formula  space group  functional  vibrational free energy (600 K) [meV/atom]
SrRh3  Pm-3m, No. 221  ML-DFT (r2SCAN)  -196
AgVTeO6  Immm, No. 71  ML-DFT (r2SCAN)  -52
ThZr2Ge2HN5  P-1  ML-DFT (r2SCAN)  -40
MnCr4GeIrO16  P-31c, No. 163  ML-r2SCAN+U  -26
Mn3Nb16CdO24  R-3, No. 148  ML-DFT (r2SCAN)  -51
SbB3O6  P2_13, No. 198  ML-DFT (r2SCAN)  18
InAl(PO4)2  C2, No. 5  ML-DFT (r2SCAN)  -8
Ca8Mg4Pd7Rh  Immm, No. 71  ML-DFT (r2SCAN)  -181
Sr2VN3  C2/c, No. 15  ML-DFT (r2SCAN)  -71
NaSm3TiS7  P6_3, No. 173  ML-DFT (r2SCAN)  -133
PtS2  Pnnm, No. 58  ML-DFT (r2SCAN)  -96
Na2V2W9Se16  R-3, No. 148  ML-DFT (r2SCAN)  -163
Nb4ZnW  F-43m, No. 216  ML-DFT (r2SCAN)  -159
Nd2HgO4  C2/m, No. 12  ML-DFT (r2SCAN)  -96
Cs2H2As2O7  C2/c, No. 15  ML-DFT (r2SCAN)  -40
Zn2Cu2GaSb  P-1, No. 2  ML-DFT (r2SCAN)  -192
BeSiF6  P-6m2  ML-DFT (r2SCAN)  -24
PdPtSeO6  P-31c, No. 163  ML-DFT (r2SCAN)  -26
Cr(IO3)3  P6_3, No. 173  ML-DFT (r2SCAN)  -60
NbW4S10  R3m  ML-r2SCAN+rVV10  -79
La2ZrO5  Pnma, No. 62  ML-DFT (r2SCAN)  -79
LaErScBO6  P21  ML-DFT (r2SCAN)  -31
FePtBr6  P-31c, No. 163  ML-r2SCAN+U+rVV10  -203
V3AsSb6O24  R3, No. 146  ML-DFT (r2SCAN)  -29